ML estimates for possibly hypothetical materials.

We ran ML-HSE06 on a Ca-on-Ba substitution (Ca_Ba) in barylite-1O (BaBe2Si2O7) (remark: further charges may be stable) and found that its (1−/0) CTL above the VBM is 6.53 eV.
When Se6PtIn2 (P-62m, #189) is calculated with ML-r2SCAN, the E_form is -0.41 eV atom⁻¹.
When a (100) slab of CaSrGe (Pnma, #62) is calculated with ML-r2SCAN, the valence band maximum below the vacuum level is 2.25 eV.
When InGaAs2 covered by amorphous Ga0.7Er0.3O1.5 is calculated with ML-r2SCAN with hybrid band edges (remark: a learned potential made the glass; this method failed a lab check; 4f levels left out), the conduction band offset of Ga0.7Er0.3O1.5 with respect to InGaAs2 is 1.37 eV.
We ran ML-r2SCAN+rVV10 on HgMoTe2 (P63/mmc, #194) and found that its estimated bandgap is 0.82 eV.
We ran ML-PBEsol on a (210) slab of ScPdGa (Pnma, #62) and found that its WF is 3.95 eV.
We ran ML-r2SCAN on H2Sr(SeO3)2 (R-3m) and found that its effective mass of electrons is 1.68 m_0.
We ran ML-r2SCAN on a neutral missing Cu atom (V_Cu) in LaCu4GeP2 (P4/nmm, #129) (Cu-rich chemical potentials) and found that its E_f is 0.16 eV.